A fitted model's guesses for known or invented materials (not simulated directly)

According to ML-r2SCAN meta-GGA, largely disordered Be3W on amorphous ZrO2 (remark: a learned potential made the glass; this method failed a lab check) has an effective work function of 3.8 eV.
At the ML-r2SCAN+rVV10 level, Y3Ni4In7 in C2/m, #12 shows a predicted band gap of 0.0 eV.
According to ML-HSE06 hybrid DFT, SnPbF6 in P2_13, #198 has an electronic permittivity of 2.5.
According to ML-r2SCAN meta-GGA, Ag3Au2 in I4/mmm has a bulk modulus of 123 GPa.